A fitted model's guesses for known or invented materials (not simulated directly):

SiO2 with a Ca3Zn metal gate | ML-r2SCAN (remark: a learned potential made the glass) | rigid work of separation 3.0 J/m²
Sc2Mn2Ge3Rh6S20 [P321] | ML-r2SCAN+rVV10 | estimated Eg 0.7 eV
K3Bi(0001) (P63/mmc)/Se(10-10) (P3121) heterointerface | ML-r2SCAN+rVV10 with HSE06 band edges | ΔEv (K3Bi relative to Se) 0.8 eV
Zr3Mn2Ag [C2/m] | ML-r2SCAN | plasma energy 2.5 eV
Mn3Nb2Al6Ni8W [Pm], Mn migration by the vacancy mechanism, path: the easiest | ML-r2SCAN on a learned potential's paths | activation energy for migration 1.3 eV
a-SnO2-In2O3-Ga2O3 (22.5 mol% In2O3 and 9.9 mol% Ga2O3, balance SnO2) | ML-r2SCAN+rVV10 (remark: a learned potential made the glass) | formation energy E_f -1.8 eV atom⁻¹
C3O6Sb8 [P21212] | ML-r2SCAN+D4 | formation energy per atom -0.7 eV atom⁻¹
KNa3SiO4 [I4/m] | ML-r2SCAN | electronic part of the relative permittivity at the r²SCAN level 2.4
SrCaV4GaPt [P4/mmm] | ML-r2SCAN | formation energy per atom -0.3 eV atom⁻¹
Ca on Cd2SeTe(001) | ML-r2SCAN | interfacial energy -4.4 J/m²
Ca3Zn3Cr2O12 [Ia-3d], zinc on the chromium site (ZnCr), in the growth that favours it most | ML-r2SCAN with HSE06 band edges (remark: further charges may be stable) | defect formation energy at mid-gap 3.6 eV
TiNiP2 [P4/nmm] | ML-r2SCAN | estimated Eg 0.0 eV